# Approximate values from a learned model for materials that may not exist

With ML-r2SCAN+rVV10, we obtain for rutile IrO2(110) on orthorhombic Ca2SnO4(101) (remark: this method failed a lab check) an ideal work of separation of 1.59 J/m². Calculations on trigonal Au8Zn16Mg9YSr2 (P3m1) with ML-DFT (r2SCAN) yield a Drude plasma frequency of 4.14 eV. With ML-DFT (r2SCAN), we obtain for the (120) surface plane of orthorhombic InZnRa3 (Pmc21) a work function of 2.39 eV. With ML-DFT (r2SCAN), we obtain for monoclinic CrTlP2S7 (C2) (remark: without LO-TO splitting) a highest-frequency Γ mode without LO–TO splitting of 605 1/cm. With ML-r2SCAN+rVV10 with HSE06 band edges, we obtain for Pnma InSbS3(001) on I-4 ZnGa2S4(100) a ΔEv (InSbS3 relative to ZnGa2S4) of 1.06 eV. Calculations on cubic CdTe(110) on hexagonal MoTe2(0001) with ML-r2SCAN+rVV10 (remark: this method failed a lab check) yield an ideal work of separation of 0.21 J/m². With ML-DFT (r2SCAN), we obtain for orthorhombic PtHo (Cmcm) a resistivity ρ at 300 K of 13.7 μΩ-cm. With ML-hybrid DFT (HSE06), we obtain for triclinic ZnCs2P2Se6 (P-1) an ε_inf of 4.47. Calculations on the InxGa1−xAs (x = 0.625)/AlAs interface, (001) orientation, at the in-plane lattice constant of GaAs with ML-HSE06 with spin–orbit coupling (remark: this method failed a lab check) yield a ΔEc (AlAs relative to In0.625Ga0.375As) of 0.60 eV. With an ML model of a dielectric-dependent hybrid with spin–orbit coupling, we obtain for the Y0.5Bi0.5Al0.75Sc0.25O3/SrTiO3 interface, (001) orientation, at the in-plane lattice constant of KNbO3 (remark: this method failed a lab check) a ΔEc (SrTiO3 relative to Y0.5Bi0.5Al0.75Sc0.25O3) of -1.20 eV. With ML-DFT (r2SCAN), we obtain for TeO1.26N0.49 glass (remark: a learned potential made the glass) an energy of formation of -1.11 eV per atom. With ML-DFT (r2SCAN), we obtain for the (111) surface plane of cubic IrNiY4 (F-43m) a work function of 2.95 eV.